At the ML-r2SCAN level, triclinic Ba3SrPdO6 (P1) shows an electronic permittivity of 4.70.

According to ML-r2SCAN, the tetragonal Cu2HgMnTe4(110) surface (I-42m) has a surface energy of 0.31 J/m2.

According to ML-r²SCAN+rVV10 with HSE06 band edges, the Pb(110)/1L SnSe junction (remark: this method failed a lab check) has an electron barrier of 0.60 eV.

According to ML-r2SCAN, scandium in cobalt at 750 K has a free energy of segregation to grain boundaries of -0.78 eV.

According to ML-r2SCAN, orthorhombic Ba14MgTi3Zn5Ga2 (Pmn21) has a bulk modulus of 18.0 GPa.

According to ML-r2SCAN, the orthorhombic BaCaSn2O6(010) surface (Fdd2) has an ionization energy of 5.50 eV.

According to ML-HSE06, Mo vacancy in Li4MoO5 (P-1) (remark: further charges may be stable) has a transition level above valence band (+1/0) of 1.76 eV.

At the ML-r2SCAN level, amorphous Ti20.1Sr7.6Mg6.1Si4.2O62.1 (remark: a learned potential made the glass) shows a formation energy of -3.08 eV/atom.

At the ML-r2SCAN level, a neutral N vacancy in Ca3ReN3 (P63/m) (N-rich) shows a formation energy of 2.98 eV.

At the ML-HSE06 level, the tetragonal Ca2OSe(102) surface (I-42d) (from the bulk band edges) shows an ionization energy of 4.94 eV.

According to ML-r2SCAN, the RuRh/HfO2 interface (remark: a learned potential made the glass) has a unrelaxed work of separation of 1.87 J/m².

According to ML-r2SCAN, amorphous Si44Ta26Hf21Zr9 oxide (remark: a learned potential made the glass) has a static dielectric constant of 9.7.

According to ML-HSE06 with spin–orbit coupling, the junction between Al0.5625Ga0.4375As and Zn0.3125Mg0.6875S0.625Se0.375, strained to Al0.3125Ga0.6875As (110) (remark: this method failed a lab check) has an electron barrier from the first layer into the second of -0.18 eV.

At the ML-r²SCAN+rVV10, quasi-harmonic to first order level, orthorhombic Hf35Ti5Ga24 (Amm2) shows a mean linear thermal expansion at 300 K by r2SCAN of 8.2 10⁻⁶/K.

According to ML-HSE06, Sc4Zr3O12 (P4/nbm) has a predicted band gap of 4.95 eV.

According to ML-HSE06 on a learned potential's paths, S migration by the interstitial mechanism in MgS (Fm-3m) (path: the easiest) has a migration barrier of 0.27 eV.

According to ML-HSE06, monoclinic Cs2RbLuH6 (Cc) has a predicted band gap of 4.02 eV.

According to ML-r²SCAN+rVV10, orthorhombic Y5Cu2Te2 (Cmce) has a predicted band gap of 0.00 eV.

According to ML-r2SCAN, MgCrPd7Pt7 (P21/c) has a shear modulus of 67 GPa.

At the ML-r2SCAN level, orthorhombic ZrTa2N4 (Cmcm) shows a bulk modulus of 301 GPa.

At the ML-r2SCAN level, tetragonal HgBe3Se4 (I-42m) (remark: without LO-TO splitting) shows a highest zone-center phonon frequency of 536 cm-1.

At the ML-r²SCAN+rVV10 level, monolayer α-In2Se3 (octahedral In down) on W(110) shows a unrelaxed work of separation of 5.17 J/m².

At the ML-r²SCAN+rVV10 level, Sc3PSe2S (Cm) shows a predicted band gap of 0.43 eV.

At the ML-r2SCAN level, rhombohedral CuFe3Rh8S16 (R3m) shows a plasma frequency of 0.70 eV.

At the ML-r2SCAN level, trigonal AlB8 (P-3m1) (remark: without LO-TO splitting) shows a highest zone-center phonon frequency of 1065 cm-1.

At the ML-r2SCAN level, monoclinic CsVBi2S7 (C2) shows a bulk modulus of 18.7 GPa.

At the ML-r²SCAN+rVV10 with HSE06 band edges level, a cubic HoTl(110) contact to rhombohedral Bi2Te3(0001) (remark: this method failed a lab check; 4f levels left out) shows an electron barrier of -0.73 eV.

According to ML-PBEsol, Li3Nd3W2O12 (Ia-3d) has a bulk modulus of 132 GPa.

At the ML-r2SCAN level, Sb in Ag at 650 K shows a free energy of segregation to grain boundaries of -0.16 eV.

At the ML-r2SCAN level, orthorhombic TmNiAl2 (Cmcm) (remark: 4f levels left out) shows a predicted band gap of 0.00 eV.

According to an ML model of the study of adsorption in HSE06+D4 (starting from r²SCAN's structures), the hexagonal Sc5B3(0001) surface (P63/mcm) has an adsorption energy of N by HSE06+D4 of -3.07 eV.

According to ML-r2SCAN, the Zn3Sb/HfO2 interface, with 7 interfacial O atoms per nm² (remark: a learned potential made the glass; this method failed a lab check) has an effective work function of 4.55 eV.